| Crystal | Symmetry | Theory | Result |
|---|---|---|---|
| DyAuSb | Pnma | ML-r²SCAN | intrinsic resistivity at 300 K 65 uOhm cm |
| TlMn<sub>2</sub>F<sub>5</sub> | C2/c | ML-r²SCAN | hole eff. mass 12.6 m_0 |